compound & space group & case & functional & remark & result \\
\hline
FeW$_{2}$Te & P4$_{2}$mc & - & ML-DFT-PBEsol & - & shear elastic modulus 46.1 GPa \\
amorphous 86.4SiO$_{2}$-11.4Al$_{2}$O$_{3}$-2.3Y$_{2}$O$_{3}$ (mol%) & - & - & ML-r2SCAN with HSE06's shift & a learned potential made the glass; this method failed a lab check & estimated optical band gap E$_{g}$ from the Tauc plot 6.78 eV \\
ZrZn$_{2}$ contact to 6H-SiC(0001) & - & - & ML-DFT-r2SCAN & - & interface energy E$_{int}$ 0.99 J m-2 \\
IrS & Pnma & (210) surface & ML-r2SCAN+D4 & - & surface energy 0.72 J m-2 \\
Fe2IrCu & Cmmm & - & ML-DFT-r2SCAN & - & ω$_{p}$ 5.33 eV \\
Mg$_{3}$LuCa$_{3}$NaF$_{16}$ & P$\bar{1}$ & missing Na atom, Δμ at the growth limit of lowest defect ΔH$_{f}$ & ML-r2SCAN with HSE06 band edges & further charges may be stable & E$_{form}$ (E$_{F}$ at midgap) -1.29 eV \\
TaS$_{2}$ contact to GaP(110) & - & - & ML-r2SCAN with HSE06 band edges & this method failed a lab check & barrier height Φ$_{Bn}$ 1.15 eV \\
two-layer LiF(H$_{2}$Se)$_{2}$ slab & - & - & ML-r2SCAN+rVV10 & this method failed a lab check & interlayer separation energy 0.313 J m-2 \\
amorphous 25Al$_{2}$O$_{3}$-31.2TiO$_{2}$-26.2SrO-17.5HfO$_{2}$ (mol%) & - & - & ML-DFT-r2SCAN & a learned potential made the glass & ε(0) 13.7 \\
TiGe$_{3}$N$_{6}$ & Cc & - & ML-r2SCAN+rVV10 & - & formation energy -0.40 eV atom⁻¹ \\
Be2Cd3Se5 & I-4m2 & N on Se's site & an ML model of the study of a defect (r2SCAN+rVV10, against HSE06's band edges, with one trapped carrier's self-interaction removed) & further charges may be stable & defect formation energy for a midgap Fermi level, minimized over the allowed atomic chemical potentials 2.40 eV \\
Sn$_{2}$ZrO$_{6}$ & P4$_{2}$/mnm & - & ML-DFT-HSE06 & - & estimated energy band gap 3.96 eV \\
NiSrB$_{2}$O$_{5}$ & C2 & - & ML-DFT-r2SCAN & - & estimated energy band gap 2.26 eV \\
Ta(110)–lithiophosphate-type Li$_{3}$PO$_{4}$(110) interface & - & - & ML-r2SCAN+rVV10 & this method failed a lab check & work of separation (WoS) 0.74 J m-2 \\
GaSr$_{3}$Sb$_{3}$ & Cmce & antisite Ga on the Sb sublattice & ML-r2SCAN+rVV10 with HSE06 band edges & further charges may be stable & E(0/+1) - E$_{VBM}$ 0.15 eV \\
OsBa$_{3}$O$_{5}$ & P2$_{1}$2$_{1}$2$_{1}$ & - & ML-r2SCAN0 & - & static dielectric constant κ 16.8 \\
Pmc2$_{1}$ AlInN$_{2}$(100) [wurtzite (11-20)] covered by Im$\bar{3}$m W(110) & - & - & ML-r2SCAN+rVV10 with HSE06 band edges & this method failed a lab check & barrier height Φ$_{Bn}$ 0.23 eV \\
amorphous 71.8SiO$_{2}$-28.2Al$_{2}$O$_{3}$ (mol%) & - & - & ML-DFT-r2SCAN & a learned potential made the glass & formation energy -2.98 eV atom⁻¹ \\
BaH$_{2}$I & Fmmm & - & ML-r2SCAN+rVV10 & - & effective mass of a hole (m*$_{h}$) 1.08 m0 \\
Cd$_{2}$Si$_{2}$PAs$_{3}$ & C2 & - & ML-r2SCAN+rVV10 & - & bulk modulus B$_{0}$ 74 GPa \\
Be$_{23}$Si$_{5}$N$_{22}$ & Pmm2 & - & ML-DFT-HSE06 & - & electronic part of the relative permittivity (ε$_{el}$) 4.31 \\
Bi$_{2}$Co$_{8}$MgLa$_{2}$Ba$_{2}$ & P4/mmm & - & ML-DFT-r2SCAN & - & room-temperature resistivity 62 μΩ cm \\
W(110)–Pb-ended tetragonal perovskite-type PbTiO$_{3}$(100) interface & - & - & ML-r2SCAN+rVV10 with HSE06 band edges & - & barrier height Φ$_{Bn}$ 0.67 eV \\
amorphous Si38B25Ni23P14 oxide & - & - & ML-r2SCAN with HSE06's shift & a learned potential made the glass; this method failed a lab check & estimated optical band gap E$_{g}$ from the Tauc plot 5.58 eV \\
amorphous Ti34B26Zr21Si19 oxide & - & - & ML-r2SCAN+rVV10 & a learned potential made the glass & gravimetric density 3.45 g/cm3 \\
(11$\bar{1}$)-oriented Al$_{8}$CoPt$_{2}$ surface & C2/m & - & ML-DFT-r2SCAN & - & electron work function 4.19 eV \\
Rh$_{3}$Pt$_{3}$Ni$_{2}$ & Cmmm & - & ML-DFT-r2SCAN & - & ω$_{p}$ 5.78 eV \\
Bi$_{5}$SnCe$_{5}$La$_{2}$Ca & P4mm & - & ML-DFT-r2SCAN & - & shear elastic modulus 28.5 GPa \\
RuGa$_{2}$O$_{7}$ & Pa$\bar{3}$ & - & ML-DFT-r2SCAN & without LO-TO splitting & maximum zone-center phonon frequency (no LO-TO splitting) 917 cm^-1 \\
VN8 & I4/mmm & (112) surface & ML-DFT-r2SCAN & - & surface energy 0.09 J m-2 \\
TlH$_{2}$SI & Pmma & - & ML-r2SCAN+rVV10 & - & effective mass of a hole (m*$_{h}$) 0.77 m0 \\
CsGaP2 & Cmme & - & ML-DFT-r2SCAN & - & electron band mass 0.57 m0 \\